Neural-network predictions for materials that may not exist (not first-principles results):

| Crystal | Space group | System | Method | Remark | Result |
|---|---|---|---|---|---|
| PtW on amorphous HfO2 | - | - | ML-r²SCAN | a learned potential made the glass; this method failed a lab check | eWF 4.39 eV |
| Si–Hf–B–O–N glass (17.9 at.% Si, 17.2 at.% Hf, 3.1 at.% B, 35.9 at.% O and 26 at.% N) | - | - | ML-r²SCAN | a learned potential made the glass | static dielectric constant 12.4 |
| (101) tetragonal Ba2HfSe2S2 surface | #139 | from the bulk band edges | ML-r2SCAN+rVV10 | - | ionisation energy 4.93 eV |
| orthorhombic LaNbTaO5 | #61 | - | ML-r2SCANh | - | optical dielectric constant 6.20 |
| orthorhombic Ba4Hf3Al2InNi13 | #25 | - | ML-r²SCAN | - | ωp 2.58 eV |
| amorphous SiO2/HfO2 with an oxide layer of 50% Al and 50% V | - | - | ML-r²SCAN | a learned potential made the glass; this method failed a lab check; the HfO2 is largely crystalline | gate threshold voltage shift 0.029 V |
| orthorhombic BaZn2Si2O7 | #63 | S replacing O, growth conditions most conducive to defect formation | ML-r2SCAN with HSE06 band edges | further charges may be stable | defect formation energy E^f for a mid-gap Fermi level 1.21 eV |
| orthorhombic ScMg2Sn3 | #65 | - | ML-r²SCAN | - | intrinsic resistivity at 300 K 17.2 μΩ-cm |
| (11-20) trigonal Be2ZnAs2 surface | #156 | - | ML-RPBE | - | RPBE-calculated nitrogen adsorption energy ΔE_N* 0.76 eV |
| KTa0.25Nb0.75O3/PbSnO3 on SrZrO3(001) | - | - | an ML model of a dielectric-dependent hybrid+SOC | this method failed a lab check | VBO (first layer relative to the second layer) -0.18 eV |
| Pm-3m CoAl(110) grown on P-3m1 ZrS2(0001) | - | - | ML-r2SCAN+rVV10 | this method failed a lab check | interfacial work of separation 1.10 J m-2 |
| BiIn31Se32Te16 | Cm | - | ML-HSEsol | - | predicted electronic band gap 1.66 eV |
| HS | R-3m | - | ML-r2SCAN and r2SCAN+rVV10 | - | optical dielectric constant 3.73 |
| Y4ZnSn3 | Pmm2 | - | ML-r²SCAN | - | predicted electronic band gap 0.00 eV |
| hexagonal ZrGaBiPd3 | #191 | - | ML-r²SCAN | - | intrinsic resistivity at 300 K 29.4 μΩ-cm |
| La3YNb12O24 | R32 | - | ML-GW (G0W0 from r2SCAN) | - | predicted electronic band gap 1.86 eV |